Surrogate-model predictions

monoclinic hafnium(IV) oxide, vacancy–Mn complex (V(O)–Mn(Hf)) / ML-estimated hybrid DFT (HSE06) (remark: shallow levels aren't counted) / trap depth E_c − E_t (2-/3-): 0.64 eV
germanium (Fd-3m, cubic), interstitial vanadium diffusion, diamond-cubic, q=0 / ML-hybrid DFT (HSE06) / migration barrier: 0.95 eV
monoclinic zirconium(IV) oxide (P21/c, monoclinic), F–Co complex (F(i)–Co(i)) / surrogate hybrid DFT (HSE06) / pair binding energy (Fermi level at the host's own trapped hole's level, > 0 is attractive): -0.06 eV
alpha-quartz germanium(IV) oxide (P3121, trigonal), Cu–K complex (Cu(i)–K(Ge)) / surrogate hybrid DFT (HSE06) / pair binding energy ((K(Ge)-Cu(i)) (q = +1) formed from K(Ge) (q = 0) + Cu(i) (q = +1), > 0 is attractive): 2.29 eV
bixbyite In2O3 (Ia-3), Nb on In's site next to interstitial N / ML-estimated hybrid DFT (HSE06) (remark: shallow levels aren't counted) / trap level E_t − E_v (4+/3+): 0.41 eV
beryllium monoxide (P63mc, hexagonal), interstitial Cu (Cu(i)) diffusion, wurtzite, q=-1 / surrogate hybrid DFT (HSE06) / migration barrier: 0.74 eV
elemental silicon-I, Cl–B complex (Cl(i)–B(Si)) / ML-hybrid DFT (HSE06) / pair binding energy ((B(Si)-Cl(i)) (q = 0) formed from B(Si) (q = -1) + Cl(i) (q = +1), > 0 is attractive): 0.77 eV
sapphire (aluminum(III) oxide), Ta–La complex (Ta(Al)–La(Al)) / estimated hybrid DFT (HSE06) / pair binding energy ((La(Al)-Ta(Al)) (q = 0) formed from La(Al) (q = 0) + Ta(Al) (q = 0), > 0 is attractive): 0.47 eV
zinc-blende GaP (F-43m), Ti on Ga's site next to interstitial Cr / surrogate hybrid DFT (HSE06) / pair binding energy ((Ti(Ga)-Cr(i)) (q = -1) formed from Ti(Ga) (q = -1) + Cr(i) (q = 0), > 0 is attractive): 0.69 eV
ordered Hf0.5Zr0.5O2 (Pc, monoclinic), Li–P complex (Li(i)–P(O)), an ordered alloy / ML-predicted hybrid DFT (HSE06) (remark: shallow levels aren't counted) / trap level E_t − E_v (8+/6+): 1.22 eV
lanthanum sesquioxide (P-3m1, trigonal), interstitial Pd (Pd(i)) diffusion, hexagonal, q=+2 / ML-estimated DFT (r2SCAN) / migration barrier: 1.52 eV
beta-trisilicon tetranitride, Cd–Ca complex (Cd(Si)–Ca(Si)) / surrogate hybrid DFT (HSE06) / pair binding energy ((Ca(Si)-Cd(Si)) (q = -3) formed from Ca(Si) (q = -1) + Cd(Si) (q = -2), > 0 is attractive): -0.52 eV
C (Fd-3m), O migration by the interstitial mechanism, diamond-cubic, charge 0 / ML-DFT (r2SCAN) / migration barrier: 3.51 eV
zinc-blende Si0.5Ge0.5 (F-43m, cubic), Sc–Cu complex (Sc(Si)–Cu(Ge)), an ordered alloy / surrogate hybrid DFT (HSE06) / pair binding energy (Fermi level at the conduction band minimum, > 0 is attractive): -0.24 eV
3C-SiC (F-43m), Ag on Si's site next to O on C's site / estimated hybrid DFT (HSE06) / pair binding energy ((Ag(Si)-O(C)) (q = 0) formed from Ag(Si) (q = -2) + O(C) (q = +2), > 0 is attractive): 3.65 eV
α-quartz SiO2 (P3221), interstitial F next to interstitial Li / surrogate hybrid DFT (HSE06) / pair binding energy ((F(i)-Li(i)) (q = 0) formed from F(i) (q = -1) + Li(i) (q = +1), > 0 is attractive): 1.49 eV